Estimated by a model fitted to DFT

Compound, Functional, Remark, Ideal work of separation [J m⁻²]
ZnTe(110) on a ZnO(10-10) substrate, ML-predicted r2SCAN+rVV10, -, 0.5
Mo(100) on a Hf3AlN(001) substrate, ML-predicted r2SCAN+rVV10, -, 4.7
Pb2ZrTiO6(100) [perovskite (110)] on a LaScO3(001) substrate, ML-predicted r2SCAN+rVV10, -, 3.2
NiSi(111) on a CuScO2(10-10) substrate, ML-predicted r2SCAN+rVV10, this method failed a lab check: work of separation, 1.4
Nb5Te4(100) on a Bi2GeO5(100) substrate, ML-predicted r2SCAN+rVV10, this method failed a lab check: work of separation, 0.3
LuIr2(100) on a NaMgF3(010) substrate, ML-predicted r2SCAN+rVV10, this method failed a lab check: work of separation, 1.4
SrHg(110) on a Co2AlSi2(0001) substrate, ML-predicted r2SCAN+rVV10, -, 2
V(110) on a hexagonal CdSe(0001)A substrate, ML-predicted r2SCAN+rVV10, this method failed a lab check: work of separation, 2.5
Hf(0001) on CaTiO3(100), ML-predicted r2SCAN+rVV10, this method failed a lab check: a work of adhesion's change between two substrates, 2.6
LiI(111) on a KSmS2(0001) substrate, ML-predicted r2SCAN+rVV10, -, 0.7
In6WO12(12-3-1) on a NiF2(110) substrate, ML-predicted r2SCAN+rVV10, -, 1.1
Y3Ge4(001) on a CdP2(100) substrate, ML-predicted r2SCAN+rVV10, this method failed a lab check: work of separation, 1.4
Ti2O(0001) on a ThTe(110) substrate, ML-predicted r2SCAN+rVV10, -, 2.6
Fd-3m HfMo2(100) on Pm-3m VTc(110), ML-predicted r2SCAN+rVV10, -, 4.8
In(101) on C-terminated Ti3AlC(111), ML-predicted r2SCAN+rVV10, "this method has passed no lab check, and failed one on pairs that react", 2.1
Pm-3m NiAl(111) on Pa-3 PdAs2(110), ML-predicted r2SCAN+rVV10, -, 2.5
TmAu(110) on a WSe2(0001) substrate, ML-predicted r2SCAN+rVV10, this method failed a lab check: work of separation, 1.1
Ga(010) on ZnO(11−20) (wurtzite structure), ML-predicted r2SCAN+rVV10, this method failed a lab check: a work of adhesion's change between two substrates, 1.4
TmIn3(100) on a SrY2O4(001) substrate, ML-predicted r2SCAN+rVV10, this method failed a lab check: work of separation, 1.2
Ge(110) on a Cu3TaTe4(100) substrate, ML-predicted r2SCAN+rVV10, -, 0.7
I4/mcm Mo5Ge3(100) on Cmcm FeAl6(111), ML-predicted r2SCAN+rVV10, -, 2.5
Sn(100) on a PrMg(110) substrate, ML-predicted r2SCAN+rVV10, -, 1.9
R-3c AlF3(10-14) on Pmc21 ScAlN2(010) [wurtzite (10-10)], ML-predicted r2SCAN+rVV10, -, 2.5
MgAu(100) on a Zr5Al3C(10-10) substrate, ML-predicted r2SCAN+rVV10, -, 2.9
Li2Te(110) on a HfSe2(0001) substrate, ML-predicted r2SCAN+rVV10, -, 0.3
RuO2(100) on a LaNi2(111) substrate, ML-predicted r2SCAN+rVV10, -, 3.7
ZrB12(110) on a TiSi2(021) (Cmcm) substrate, ML-predicted r2SCAN+rVV10, -, 2.9
Pm-3m ZrIr3(111) on P4/mmm Ca3BN3(110), ML-predicted r2SCAN+rVV10, this method failed a lab check: work of separation, 2.1
Zr3O(0001) on a Ni3Si(111) substrate, ML-predicted r2SCAN+rVV10, -, 4.6
Fm-3m Au(100) on R-3 Ba2BiSbO6(11-20), ML-predicted r2SCAN+rVV10, this method failed a lab check: work of separation, 0.8
zinc-blende BN(111)B on a B6P(01-12) substrate, ML-predicted r2SCAN+rVV10, -, 2.4
ScGe2(010) on a SrPd5(10-10) substrate, ML-predicted r2SCAN+rVV10, -, 3.5